Estimates for ideal, clean interfaces

crystal; functional; remark; work of separation [J/m²]
Nb3Pt(111)/iron(111); ML-r²SCAN+rVV10; -; 5.51
interface between potassium(110) and lanthanum gallate (120); ML-r²SCAN+rVV10; this method failed a lab check: a work of adhesion's change between two substrates; 0.76
Nb3Au(110)/tetrairon nitride (100); ML-r²SCAN+rVV10; -; 4.73
calcium cyanamide (01-12)/Ba4As2O(101); ML-r²SCAN+rVV10; -; 0.48
terbium phosphate (100)/tetragonal hafnium oxide (101); ML-r²SCAN+rVV10; -; 1.61
B13C2(0001)/titanium(0001); ML-r²SCAN+rVV10; -; 5.7
Pnma NiSi(001) on Pm-3m CoAl(110); ML-r²SCAN+rVV10; -; 3.51
diplatinum silicide (100)/Pd4Se(100); ML-r²SCAN+rVV10; -; 3.47